Estimates, from a fitted model

ML-estimated bandgap [eV]:
V2Mo0.99W0.01O8 = 2.0
Rb3BP1.8As0.2 (space group C2/c) = 2.1
TiV2O7 = 2.3
K3P2H9 (space group P-3m1) = 4.1
ZnBiO3 = 1.8
Lu0.7Sc0.3H3C3O6 = 5.1
Nd0.06La4.94O2NS4 = 2.4
Rb2GeBr3F3 = 3.4
Li0.5Ga0.5Co0.4Si1.6N3 = 3.4
Yb2Cu2SiHgTe6 = 0.70
RhAs0.5P2.5 (space group Im-3) = 0.61
In8S3.6Te11.4 = 1.2
Sr0.9Ca0.1O2 (space group #139) = 4.4
KFeBr4 = 2.2
BaIn2GeS6 = 2.9
Cs2TeBr2Cl4 = 2.5